Learned estimates of DFT results for real and hypothetical materials:

When CoSi2(110)/Ca2Nb2O7(110) is calculated with ML-r2SCAN+rVV10 with HSE06 band edges (remark: this method failed a lab check), the electron barrier is 0.77 eV.
We ran ML-r2SCAN+rVV10 on an Al(111)/Ti-ended Ti2AlC(0001) stack (remark: this method failed a lab check) and found that its work of separation is 3.87 J/m².
When In2S in I-42m is calculated with ML-HSE06+D3, the predicted band gap is 0.00 eV.
We ran ML-r²SCAN on Na3Sr2SbO6 in Cm and found that its energy of formation is -2.17 eV/atom.
We ran ML-r2SCAN+U on Li8CrO6 in P-1 and found that its mean electron mass is 12.9 m_e.
We ran ML-HSE06 with spin–orbit coupling on an AlGaSb (Al content 81.25%)/InP heterostructure, coherently strained to (001)-oriented In0.0625Ga0.9375As (remark: this method failed a lab check) and found that its electron barrier from the first layer into the second is -0.19 eV.
When YTe on AlAs(001) is calculated with ML-r2SCAN with HSE06 band edges (remark: this method failed a lab check), the electron barrier is 0.76 eV.
When Sn2Zn2Ag3 in C2/m is calculated with ML-r²SCAN, the energy of formation is 0.09 eV/atom.
We ran ML-r²SCAN on amorphous Au76Ta12Si12 alloy (remark: a learned potential made the glass) and found that its formation energy is -0.06 eV/atom.
When Na(110) on SrF2(111) (fluorite structure) is calculated with ML-r2SCAN+rVV10 with HSE06 band edges, the electron barrier is 1.60 eV.
When the 1L-WSe2/Y(0001) interface is calculated with ML-r2SCAN+rVV10 with HSE06 band edges (remark: this method failed a lab check), the electron barrier is 0.73 eV.
When a-Ir5N91H4 (ρ = 2.428 g/cm³) is calculated with ML-r2SCAN+rVV10 (remark: a learned potential made the glass), the Young's modulus is 144 GPa.
We ran ML-r²SCAN on AlFeLaB3 in I4/mmm and found that its predicted band gap is 0.00 eV.
We ran ML-r²SCAN on Ni3La5C in Cmcm and found that its predicted band gap is 0.00 eV.
We ran ML-RPBE on a (001)-oriented O3Co4 surface in I4/mmm and found that its adsorption energy of CH3 by RPBE is 0.97 eV.
When the 1L-ZrNCl/Cr(110) interface is calculated with ML-r2SCAN+rVV10 with HSE06 band edges (remark: this method failed a lab check), the electron barrier is -0.08 eV.
We ran ML-r²SCAN on a dilute Bi solute in Cu in Fm-3m and found that its heat of solution from its element is 1.93 eV.
We ran ML-r2SCAN+rVV10 on an Al(001)/C-ended W2C(110) stack (remark: this method failed a lab check) and found that its work of separation is 2.63 J/m².
We ran ML-r²SCAN on a (211)-oriented Ir2CuGe2 surface in I4/mmm and found that its surface energy is 1.21 J/m2.
We ran ML-r²SCAN on amorphous Al2O3 with a CuLu metal gate (remark: a learned potential made the glass; this method failed a lab check) and found that its effective work function is 3.42 eV.
When strontium vacancy diffusion in Ti2SrO4 in Cmcm (ion charge: 2, path: the easiest) is calculated with ML-HSE06 on a learned potential's paths, the migration barrier is 1.71 eV.
We ran ML-r²SCAN on amorphous ZrO2 with a crystalline AlTc metal gate (remark: a learned potential made the glass) and found that its unrelaxed work of separation is 2.59 J/m².
We ran ML-r²SCAN on a (110)-oriented MgAg2O2 surface in I-42d and found that its ionization energy is 5.31 eV.
We ran ML-r²SCAN on Ta2Rh4Mo in P-1 and found that its plasma frequency is 3.88 eV.